## Ba₇Pd₂Ag₂ [Imm2]
ML-r2SCAN results
shear modulus μ: 7.7 GPa